These calculated values have been blurred a little, so none is exact

Task: estimate the approximate HSE06 result for F_i–Sn_In in ZnGaInO4 in P2/m, monoclinic (alloy with ordered site occupancy) (remark: Sn_In–F_i(0) is lower with its parts further apart; Sn_In–F_i can rearrange into a lower defect; F_i can rearrange into a lower defect).
Answer: binding energy (positive if they attract) (Fermi level at mid-gap) 0.48 eV

Q: What does approximate HSE06 give for Y_Ca–La_Ca in fluorite CaF2?
A: The binding energy (positive if they attract) (La_Ca(+1) + Y_Ca(+1) → La_Ca–Y_Ca(+2)) is -0.45 eV.

Task: estimate the approximate HSE06 result for Al on Zn's site next to Mg on Zn's site in wurtzite ZnO in P63mc.
Answer: binding energy (positive if they attract) (between neutral defects) -0.18 eV

Task: estimate the approximate HSE06 result for V_O–Mg_Al in theta-Al2O3.
Answer: binding energy (positive if they attract) (Fermi level at the valence band's top) 0.04 eV

Task: estimate the approximate HSE06 result for O_i–O_i in monoclinic HfO2.
Answer: binding energy (positive if they attract) (Fermi level at the host's own trapped hole's level) -1.13 eV

Q: What does approximate HSE06 give for Ge_Al–Be_Al in wurtzite AlN?
A: The binding energy (positive if they attract) (Fermi level at the valence band's top) is 0.21 eV.

Q: What does approximate HSE06 give for O on C's site next to S on C's site in C in Fd-3m (remark: O_C–S_C(-2) has rearranged away from the named sites)?
A: The binding energy (positive if they attract) (O_C(-2) + S_C(0) → O_C–S_C(-2)) is 5.69 eV.

Q: What does approximate HSE06 give for B_N–B_N in hexagonal BN (remark: B_N(+1) may not be converged)?
A: The binding energy (positive if they attract) (B_N(0) + B_N(+1) → B_N–B_N(+1)) is 3.7 eV.

Q: What does approximate HSE06 give for V_Ga–B_Ga in wurtzite GaN in P6_3mc, hexagonal (remark: B_Ga–v_Ga can rearrange into a lower defect)?
A: The binding energy (positive if they attract) (B_Ga(0) + v_Ga(-3) → B_Ga–v_Ga(-3)) is 0.7 eV.

Q: What does approximate HSE06 give for V_C–F_C in 4H-SiC in P6_3mc, hexagonal?
A: The binding energy (positive if they attract) (F_C(+1) + v_C(-1) → F_C–v_C(0)) is 2.35 eV.

Task: estimate the approximate HSE06 result for O_i–H_i in hexagonal La2O3 in P-3m1, trigonal.
Answer: binding energy (positive if they attract) (H_i(+1) + O_i(-2) → H_i–O_i(-1)) 0.87 eV

Task: estimate the approximate HSE06 result for Li_i–Be_Ga in beta-Ga2O3.
Answer: binding energy (positive if they attract) (Fermi level at the host's own trapped hole's level) 0.01 eV